Crystal & Space group & Functional & Static εr \\
\hline
Ca5Si3O11 & P-1 & ML-r2SCANh & 10.3 \\